Within ML-r2SCAN+rVV10, B8Hg7Rh7W2 (No. 129) is found to have a predicted band-gap energy of 0.00 eV.

Within an ML model of a dielectric-dependent hybrid with spin–orbit coupling, the β-Al0.25In0.5Ga1.25O3/β-(AlxGa1−x)2O3 (x = 0.375) heterojunction, (010) orientation, at the in-plane lattice constant of β-In0.25Ga1.75O3 (remark: this method failed a lab check) is found to have a conduction-band edge of β-Al0.75Ga1.25O3 above that of β-Al0.25In0.5Ga1.25O3 of 0.94 eV.

Within ML-r²SCAN, SrBe2CuF8 (P-1) is found to have a modulus of elasticity in shear of 24.8 GPa.

Within ML-r²SCAN, CoNbRu (No. 107) is found to have a resistivity ρ at 300 K of 26.4 uOhm cm.

CaAcReO6 (P312) was studied in ML-r²SCAN, where its hole effective mass mh* equals 3.4 mₑ.

Zn and La on each other's sites in LaBiZnO4 (P4/nmm) (charge: 0) was studied in ML-r²SCAN, where its formation energy of a close antisite pair equals 2.17 eV.

Within ML-r2SCAN+rVV10 on a learned potential's paths, Ca_i diffusion in calcium telluride (No. 225) (ion charge: 2, path: the easiest) is found to have a migration energy of 0.78 eV.

Within an ML model of the study of adsorption in HSE06+D4 (starting from r2SCAN+rVV10's structures), a (0001) slab of IrNbZn (No. 164) is found to have an energy of adsorption of CH3 from the D4-corrected HSE06 hybrid functional of 0.54 eV.